Task: estimate the ML-r2SCAN meta-GGA result for a (221)-oriented orthorhombic In2 Pd1 surface (space group Cmce).
Answer: work function 4.3 eV

Q: What does ML-r2SCAN meta-GGA give for tetragonal Ga3 Mn2 Rh1 (space group P4/mmm)?
A: The shear modulus is 61 GPa.

Task: estimate the ML-r2SCAN meta-GGA result for orthorhombic Na3 O4 Zn2 (space group Pnnm).
Answer: bulk modulus 70 GPa

Task: estimate the ML-HSE06 hybrid DFT result for glassy Mg0.48Al0.4Si0.08Ca0.04O1.28 (remark: a learned potential made the glass).
Answer: predicted gap with tail states 4.8 eV

Q: What does ML-r2SCAN meta-GGA give for orthorhombic Cl3 Sr1 Tl1 (space group Cmcm)?
A: The shear modulus is 9 GPa.

Task: estimate the ML-r2SCAN with HSE06 band edges result for a native S interstitial (S_i) in orthorhombic Ag1 S2 Y1 (space group P212121) (remark: further charges may be stable).
Answer: transition level above valence band (0/-1) 1.5 eV

Task: estimate the ML-r2SCAN meta-GGA result for monoclinic Au1 In2 Mn3 Sn12 (space group Cm).
Answer: plasma frequency 3.1 eV

Task: estimate the ML-r2SCAN+rVV10 with HSE06 band edges result for W(110) bonded to rutile-structured GeO2(101).
Answer: electron barrier 0.5 eV

Q: What does an ML model of a dielectric-dependent hybrid + SOC give for the K0.5Na0.5TaO3–CaSnO3 heterointerface on KNbO3(001) (remark: this method failed a lab check)?
A: The hole barrier from the first layer into the second is 0.6 eV.

Q: What does ML-r2SCAN+rVV10 with HSE06 band edges give for P63/mmc WSe2(0001) on Pna21 MgSiN2(100)?
A: The valence offset (film less substrate) is 1.2 eV.

Task: estimate the ML-r2SCAN+rVV10 with HSE06 band edges result for Pm-3m ScPt3(100) on Ia-3 Sc2O3(110) (remark: this method failed a lab check).
Answer: electron barrier 1.9 eV

Task: estimate the ML-r2SCAN meta-GGA result for a neutral vacant Co site (Va_Co) in monoclinic Co1 Ga3 Y3 (space group C2/m) (under cobalt-rich conditions).
Answer: formation energy 0.9 eV

Q: What does ML-r2SCAN meta-GGA give for a Sn4As3 contact to ZnSe(110)?
A: The interface energy is 0.5 J/m².

Q: What does an ML model of a dielectric-dependent hybrid + SOC give for the KNbO3–BaSn0.25Ti0.75O3 heterointerface on KTa0.25Nb0.75O3(001) (remark: this method failed a lab check)?
A: The hole barrier from the first layer into the second is 0.1 eV.

Q: What does ML-r2SCAN+rVV10 give for TiC(100) on a Sr2TiO4(001) substrate (remark: this method failed a lab check)?
A: The work of separation is 0.9 J/m².

Task: estimate the ML-r2SCAN meta-GGA result for monoclinic Al3 Ga2 Mg1 (space group C2/m).
Answer: predicted band gap 0.0 eV

Q: What does ML-r2SCAN meta-GGA give for a (21-30)-oriented hexagonal Ca2 Sn3 Zn6 surface (space group P-62m)?
A: The work function is 3.8 eV.

Task: estimate the ML model of a dielectric-dependent hybrid + SOC result for the Ba0.5Ca0.5TiO3–PbSn0.25Ti0.75O3 heterointerface on PbTiO3(001) (remark: this method failed a lab check).
Answer: hole barrier from the first layer into the second -0.9 eV

Q: What does ML-HSE06 + SOC give for the Al0.125Ga0.875As0.8125P0.1875–AlAs0.375Sb0.625 heterointerface on InP(001) (remark: this method failed a lab check)?
A: The hole barrier from the first layer into the second is 0.0 eV.

Task: estimate the ML model of the study of adsorption in HSE06 (starting from r2SCAN's structures) result for a (101)-oriented orthorhombic Ni1 Si1 Ti1 surface (space group Pnma).
Answer: adsorption energy of H by HSE06 -1.1 eV

Task: estimate the ML-HSE06 hybrid DFT result for CaWO4 (space group C2/c).
Answer: predicted band gap 5.3 eV

Task: estimate the ML-RPBE result for a (114)-oriented tetragonal Ir4 Li1 P3 surface (space group I4/mmm).
Answer: adsorption energy of CO by RPBE -1.6 eV

Task: estimate the ML-PBEsol+U result for rhombohedral ordered Cs0.5Rb1.5Sr2FeNb3O12 (space group R3m) (remark: without LO-TO splitting).
Answer: highest zone-center phonon frequency 851 cm-1

Task: estimate the ML-r2SCAN+rVV10 with HSE06 band edges result for Ga2AsP(100) [zincblende (110)]/Lu2Si2O7(110).
Answer: valence offset (film less substrate) 3.6 eV